TbMn7Ga14H16 (P-3m1) by ML-rev-vdW-DF2 (remark: 4f levels left out) => estimated E_gap 0.0 eV